Estimated by a model fitted to DFT

crystal  symmetry  case  theory  remark  result
4H-SiC  -  nearest-neighbour configuration of the Mn_i defect and substitutional Si on the C site  ML-predicted HSE06  -  binding energy evaluated at the conduction band's bottom 0.38 eV
hexagonal La2O3  P-3m1  complex of substitutional carbon on the oxygen sublattice and the lanthanum vacancy  surrogate HSE06  shallow levels aren't counted  transition level above valence band (+3/+1) 2.93 eV
wurtzite GaN  P63mc  substitutional F on the N sublattice next to Y at a Ga site  surrogate HSE06  -  fixed-charge binding energy for F_N(+2) + Y_Ga(0) → F_N–Y_Ga(+2) 0.51 eV
diamond cubic Si  Fd-3m  Co at an interstitial site and one Pt atom in place of a host Si atom side by side  ML-estimated HSE06  shallow levels aren't counted  ε(+1/0) above the valence band maximum 0.48 eV
rutile (TiO2)  -  one La atom in place of a host Ti atom adjacent to a single F atom replacing O  ML-HSE06  -  binding energy for F_O(+1) + La_Ti(0) → F_O–La_Ti(+1) 0.15 eV
alpha-Al2O3  R-3c  Be_Al-Be_Al complex  surrogate HSE06  -  binding energy (positive if they attract) (Be_Al(0) + Be_Al(+1) → Be_Al–Be_Al(+1)) 1.01 eV
MgO  Fm-3m  Y in place of one Mg atom beside Ca replacing a Mg atom  ML-estimated HSE06  -  binding energy (positive if they attract) (Ca_Mg(0) + Y_Mg(0) + e⁻ → Ca_Mg–Y_Mg(-1)) 0.2 eV
monoclinic ZrO2  P21/c  nearest-neighbour pair of the B_Zr substitutional defect and Si substituting for Zr  ML-HSE06  -  binding energy, neutral complex from neutral partners 0.91 eV
zinc-blende CdTe  -  1NN complex of an extra O atom between lattice sites with one Ag atom in place of a host Cd atom  surrogate HSE06  shallow levels aren't counted  location of ε(0/-1) above the valence band edge 0.38 eV
hafnon, HfSiO4  -  K on Hf's site next to interstitial N  surrogate HSE06  shallow levels aren't counted  -4/-5 level, VBM-referenced 5.81 eV
wurtzite AlN  P63mc  Cd on the Al site paired with interstitial Be  ML-predicted HSE06  -  defect-pair binding energy for Cd_Al(-1) + Be_i(0) → Cd_Al–Be_i(-1) 0.39 eV
monoclinic HfO2  -  interstitial F next to interstitial N  estimated HSE06  -  energy gain upon F_i(-1) + N_i(+1) → F_i–N_i(0) 1.02 eV
zinc-blende ZnSe  -  nearest-neighbor pair of Sr replacing a Zn atom and N replacing a Se atom  surrogate HSE06  -  reaction energy gain for N_Se(-1) + Sr_Zn(0) → N_Se–Sr_Zn(-1) 0.43 eV
low quartz (SiO2)  -  F at an interstitial site and Se substituting for O side by side  ML-predicted HSE06  -  binding energy of the pair in charge state +3 2.41 eV
diamond  -  As replacing a C atom next to Se substituting for C  ML-estimated HSE06  -  binding energy of the pair in charge state -1 2.27 eV
α-BeO  -  C-on-O substitution directly beside one Sc atom in place of a host Be atom  estimated HSE06  shallow levels aren't counted  ε(+4/+3) measured down from the conduction band edge 8.74 eV